ML estimates (not calculations).

Formula & Space group & Case & Functional & Remark & Result \\
\hline
monoclinic HgSbSe₂Cl & #12 & - & ML-G0W0 with spin-orbit coupling & - & estimated E_gap 1.7 eV \\
monoclinic TaNb₂S₆ & #12 & - & ML-r²SCAN+rVV10 & - & estimated E_gap 0.0 eV \\
monoclinic W₉Se₆Te₁₁ & #12 & - & ML-r²SCAN+rVV10 & - & compression modulus 41 GPa \\
TbAs(100) (Fm-3m)/HfMo₂(111) (Fd-3m) & - & - & ML-r²SCAN+rVV10 & this method failed a lab check & work of separation 2.6 J m-2 \\
trigonal Sr₃ZrV₂O₉ & #164 & (10-10) surface & ML-r2SCAN & - & vacuum work function 3.8 eV \\
Pt(100) (Fm-3m) on MgSb₂O₆(001) (P4₂/mnm) & - & - & ML-r²SCAN+rVV10 with HSE06 band edges & this method failed a lab check & Schottky barrier to the conduction band 1.1 eV \\
Ru on Ga2AsSb(110) & - & - & ML-r2SCAN & - & specific interfacial energy 1.1 J m-2 \\
Li2GeO3 & Cmc21 & S on O's site & ML-HSE06 & further charges may be stable & acceptor ionization energy (0/−) 5.5 eV \\
TbSb2 & Cmce & - & ML-r²SCAN+rVV10 & - & ħω_p 4.1 eV \\
trigonal Co₂Ni₇ & #162 & (10-13) surface & ML-r2SCAN & - & surface energy 2.3 J m-2 \\
rhombohedral PbGeO₂ & #160 & - & ML-HSE06 & - & estimated E_gap 2.1 eV \\
orthorhombic TiSnSe & #28 & - & ML-r2SCAN & without LO-TO splitting & highest-frequency Γ mode without LO–TO splitting 263 cm⁻¹ \\
amorphous (Al₂O₃)₀.₄₇(La₂O₃)₀.₄₆(Bi₂O₃)₀.₀₇ & - & - & ML-r2SCAN & a learned potential made the glass & total dielectric constant (electronic + ionic) 18 \\
Al0.4375Ga0.5625As0.6875P0.3125/AlP on GaP(110) & - & - & ML-HSE06 + SOC & this method failed a lab check & electron barrier from Al₀.₄₃₇₅Ga₀.₅₆₂₅As₀.₆₈₇₅P₀.₃₁₂₅ into AlP -0.2 eV \\
amorphous Si₂₂As₉Te₆₉ (at.%) & - & - & ML-r²SCAN with HSE06's shift & a learned potential made the glass; this method failed a lab check & estimated Tauc optical gap 0.9 eV \\
monolayer BiOBr in contact with TiC(100) & - & - & ML-r²SCAN+rVV10 with HSE06 band edges & this method failed a lab check & Schottky barrier to the conduction band -0.2 eV \\